Properties predicted by machine learning (not simulated directly):

ML-r2SCAN run on AgCaSiGe2 (space group I-4m2, #119) finished: root-mean-square Fermi velocity = 7.83 ×10⁵ m/s
ML-r2SCAN+rVV10 run on Pu2Br5 (space group P21/m, #11) finished: root-mean-square Fermi velocity = 0.511 ×10⁵ m/s
ML-r2SCAN run on Bi2RuCuGa6 (space group P4mm) finished: root-mean-square Fermi velocity = 6.72 ×10⁵ m/s
ML-r2SCAN run on Hf8InSn2 (space group C2/m) finished: root-mean-square Fermi velocity = 2.39 ×10⁵ m/s
ML-r2SCAN run on LiAgAl6 (space group Fm-3m) finished: root-mean-square Fermi velocity = 12.0 ×10⁵ m/s
ML-r2SCAN+rVV10 run on AgCa4Te3 (space group Pmmm, #47) finished: root-mean-square Fermi velocity = 4.42 ×10⁵ m/s
ML-r2SCAN run on Ru8Ga6Al4Ba3 (space group P21, #4) finished: root-mean-square Fermi velocity = 2.22 ×10⁵ m/s
ML-r2SCAN run on Bi2La10C6S3 (space group Cmcm, #63) finished: root-mean-square Fermi velocity = 3.19 ×10⁵ m/s